Q: What does ML-r2SCAN with HSE06 band edges give for a Sb dopant on a Se site in Cu2Al2SeS3 [C2, #5] (remark: further charges may be stable)?
A: The charge-state transition level (0/-1) referenced to the VBM is 1.37 eV.

Task: estimate the ML-HSE result for a Cl dopant on an O site in calcium dioxide [C2/c, #15] (remark: further charges may be stable).
Answer: charge-state transition level (+1/0) referenced to the VBM 1.54 eV

Task: estimate the ML model of the study of adsorption in HSE06 (starting from r2SCAN's structures) result for an Y2MnBBi(100) slab [Cmmm, #65].
Answer: H adsorption energy (HSE06) -0.95 eV

Task: estimate the ML-r²SCAN result for a Cr3TeRu5O18(201) slab [P-1, #2].
Answer: E_vac − E_F 5.62 eV

Task: estimate the ML-r2SCAN+rVV10 result for KTlSe3 [Cmc2_1, #36].
Answer: modulus of rigidity 9.3 GPa

Task: estimate the ML-r2SCAN+D3 result for a-S-As-Ga-Bi (15 at.% As, 11 at.% Ga and 8 at.% Bi, balance S) (remark: a learned potential made the glass).
Answer: energy of formation per atom -0.21 eV/atom

Task: estimate the ML-r²SCAN result for LiSr2FeO4 [P2_1/m, #11].
Answer: hole effective mass 6.2 mₑ

Task: estimate the ML-r²SCAN result for a dilute Ir solute in In [I4/mmm].
Answer: enthalpy of solution from the pure element 0.75 eV

Task: estimate the ML-HSE result for Ac8LaSc3V3CoO24 [P-1].
Answer: high-frequency relative permittivity 4.57

Task: estimate the ML-GGA-PBEsol result for ZrMnSiNi3Pt [P6/mmm].
Answer: intrinsic resistivity at 300 K 36.4 μΩ·cm

Q: What does ML-r²SCAN give for Y5In4Ge [P4/mmm]?
A: The heat of formation is -0.64 eV/atom.

Q: What does ML-r2SCAN+rVV10 give for a dilute P solute in Sb [R-3m]?
A: The enthalpy of solution from the pure element is 0.44 eV.

Q: What does ML-RPBE give for a Nb7B6C3(110) slab [Cmmm, #65]?
A: The RPBE adsorption energy of O is -1.29 eV.

Q: What does ML-r²SCAN give for MnNi9In2 [P4/mmm, #123]?
A: The compression modulus is 175 GPa.

Q: What does ML-r²SCAN give for elemental chromium [P6_3/mmc, #194] (remark: without LO-TO splitting)?
A: The highest phonon wavenumber at q = 0 (without LO–TO splitting) is 294 1/cm.

Q: What does ML-r²SCAN give for Zn2WS2N2 [P2_1/c, #14]?
A: The estimated E_g is 2.08 eV.

Task: estimate the ML-r2SCAN+rVV10 result for Tl2FeBr4 [P4/mmm, #123].
Answer: hole effective mass 5.5 mₑ

Q: What does ML-DD-r2SCANH give for dicesium oxide [Fm-3m, #225]?
A: The estimated E_g is 3.42 eV.

Q: What does ML-HSE give for Sn13Br42 [Pm, #6]?
A: The heat of formation is -0.70 eV/atom.

Task: estimate the ML-r²SCAN result for Na4CaCuF8 [Cm, #8].
Answer: compression modulus 53 GPa

Q: What does ML-r2SCAN with HSE06 band edges give for a Ho dopant on a Sn site in ordered Sn0.5Ge0.5O2 [I4_1md, #109] (remark: further charges may be stable; 4f levels left out)?
A: The charge-state transition level (0/-1) referenced to the VBM is 0.77 eV.

Q: What does ML-r2SCAN+rVV10 give for Sc10Ti6Ni3Te28 [C2/m, #12]?
A: The compression modulus is 41.3 GPa.

Q: What does ML-r2SCAN+rVV10 give for monolayer ZrNCl on Pt(100)?
A: The unrelaxed work of adhesion is 0.44 J/m2.

Task: estimate the ML-r2SCAN with HSE06's shift result for amorphous niobium magnesium oxide (Nb0.92Mg0.08O2.38) (remark: a learned potential made the glass; this method failed a lab check).
Answer: estimated Tauc gap energy E_T 4.17 eV

Task: estimate the ML-r²SCAN result for a Zn3TeSi5(0001) slab [P3_221, #154].
Answer: r²SCAN adsorption energy of H -0.23 eV

Q: What does ML-r²SCAN give for Cu with Sn in solid solution (450 K)?
A: The GB segregation free energy is -0.63 eV.

Q: What does ML-r2SCAN+rVV10 give for amorphous silicon aluminum yttrium oxide (Al/(Si+Al+Y) = 0.25, Y/(Si+Al+Y) = 0.14) (remark: a learned potential made the glass)?
A: The density is 2.85 g/cm3.

Task: estimate the ML-r2SCAN+rVV10 with HSE06 band edges result for an orthorhombic CuTe(001)/cubic Mg2Sn(111) Schottky contact (remark: this method failed a lab check).
Answer: n-type Schottky barrier 0.35 eV

Q: What does ML-r2SCAN+rVV10 give for Ba24In2Cu5Pt5 [I4mm]?
A: The unscreened plasma frequency is 1.50 eV.

Q: What does ML-r2SCAN+rVV10 with HSE06 band edges give for tetragonal Cu2HgSiTe4(001) deposited on cubic Si(100)?
A: The valence band lineup (Cu2HgSiTe4 measured from Si) is 0.17 eV.

Task: estimate the ML-r2SCAN+rVV10 result for Sr2SiSe4 [Ama2, #40] (remark: without LO-TO splitting).
Answer: highest phonon wavenumber at q = 0 (without LO–TO splitting) 423 1/cm

Task: estimate the ML-HSEsol result for Rb16Fr7CuAs8Cl48 [Cm, #8].
Answer: estimated E_g 3.15 eV